Surrogate-model predictions

{"compound": "Fm-3m ZrO2(110) on F-43m VFeSb(110)", "method": "ML-predicted r2SCAN+rVV10", "work of separation [J/m²]": 1.7}
{"compound": "CaPtO3(010) (Cmcm)/PbTi3O7(001) (P2_1/m) interface", "method": "ML-predicted r2SCAN+rVV10", "work of separation [J/m²]": 1.7}
{"compound": "Ta2AlC(0001) (P6_3/mmc)/GaAs(100) (F-43m) interface", "method": "ML-predicted r2SCAN+rVV10", "remark": "this method failed a lab check: work of separation", "work of separation [J/m²]": 3.2}
{"compound": "R-3m CuFeO2(01-12) on Fm-3m KI(110)", "method": "ML-predicted r2SCAN+rVV10", "work of separation [J/m²]": 0.4}